{"formula": "La2BiCuSe5", "sg": "Cmc21, no. 36", "xc": "ML-r2SCAN+rVV10", "stiffness coefficient c44 [GPa]": 28.2}
{"formula": "La2Au4GaGe3", "sg": "P-4m2, no. 115", "xc": "ML-r²SCAN", "stiffness coefficient c44 [GPa]": 42.9}